About these data: all values are estimated by a machine-learned model of the named method and are neither calculated nor measured. Some random noise has been added.

Within ML-estimated DFT-r2SCAN, the impurity-modified work of separation for Os(0001) on PbF2(110) with Cl impurities at 5.1e14 cm⁻² between them (remark: not checked against measurements) comes to about 0.22 J m-2.
Property: relaxed separation work; system: Cu(111) bonded to WO3(010) with 6.3 Si atoms per square nanometre in between (remark: not checked against measurements); ML-estimated DFT-r2SCAN value: about 0.99 J m-2.
According to ML-estimated DFT-r2SCAN, the film-substrate work of separation (including relaxation, with the impurity remaining on the surface where it is more stable) for Rh(111) bonded to Si-terminated La2SiO5(010) with an amount of Cl equivalent to 2/3 ML in between (remark: not checked against measurements) equals 0.51 J m-2.
Turning to the TiN(001)/TaSi2(10-11) interface with a sheet density of 7.2e14 B atoms per cm² (remark: not checked against measurements), the ML-estimated DFT-r2SCAN work of separation (relaxed, with the impurity staying on whichever surface gives the lower energy) amounts to 1.1 J m-2.
For the impurity-modified work of separation for Cr(110) bonded to LiTaO3(10-10) with 0.29 ML of S in between (remark: this method failed a lab check: a work of adhesion's change between two substrates), the ML-estimated r2SCAN+rVV10 value is 0.7 J m-2.
